# Neural-network predictions (not calculations)

SrPdNb2N4 (space group P2/m)
functional: ML-DFT-r2SCAN
reflectivity at the dip wavelength: 34.8 %

SnVSe2 (space group P63/mmc)
functional: ML-DFT-r2SCAN
reflectivity at the dip wavelength: 38.3 %

SrIn2Au4Al (space group R-3m)
functional: ML-DFT-r2SCAN
reflectivity at the dip wavelength: 66.2 %

Ca3Mg2Sn2 (space group Immm)
functional: ML-DFT-r2SCAN
reflectivity at the dip wavelength: 47.4 %